Rough figures, taken from calculations and perturbed at random

With approximate r²SCAN, we obtain for Hf-vacancy-assisted migration of Hf-site Sc in monoclinic hafnium oxide in P2$_{1}$/c (q = -5) (remark: The guest and the vacancy have formal charges of one sign, so they may repel, and be kept together only by the definition) a migration energy along [0 0 1] of 2.7 eV.